Estimates, from a fitted model

Columns: ML-estimated band-gap energy [eV]; ML-estimated Debye temperature [K]; ML-estimated shear modulus μ [GPa]; ML-estimated volume per atom [Å³ per atom]; ML-estimated static dielectric constant
Cr$_{4}$Pb$_{7}$S$_{13}$ is 0.72 214 26.3 22.1 41.1
Rb$_{2}$NaSmI$_{6}$ is 3.3 111 6.0 44.5 7.1
RbBa$_{2}$Nb$_{3}$O$_{10}$ is 3.3 383 53 15.05 53
Sr2Ni0.3Zn0.7TeO6 is 4.0 387 49.4 12.59 14.2
Sr$_{2}$Sn$_{2}$Se$_{0.45}$S$_{2.55}$O$_{15}$ is 4.7 356 30.2 13.71 8.7
SrEuTi$_{2}$O$_{6}$ is 2.0 529 102 12.01 164
Zn0.84Mn0.16GeN2 is 2.8 548 88 11.82 10.6
HfTl$_{2}$PbO$_{4}$ is 2.5 180 20.6 18.30 31.3
Cs$_{1.8}$K$_{0.2}$NaScCl$_{6}$ is 5.5 216 12.2 29.3 7.3
Ba2YAlSe5 (space group Cmc21) is 2.6 225 23.3 28.9 13.8
GaH$_{7}$C$_{3}$S$_{1.8}$Te$_{0.2}$ is 3.8 237 6.2 12.22 4.99
LiSi$_{1.84}$Ge$_{0.16}$N$_{3}$ is 5.9 923 116 9.91 9.1
SnZr$_{0.79}$Ti$_{0.21}$Se$_{3}$ is 0.9 197 18.5 25.5 40.9
Fe$_{7}$Mo$_{0.4}$S$_{7.6}$ is 0.63 312 33.1 15.86 20.5
HgBiIO2 (space group P21/m) is 2.5 148 17.6 21.9 22.4
Bi$_{2}$SeCl$_{4}$ is 2.2 157 11.9 27.6 31.1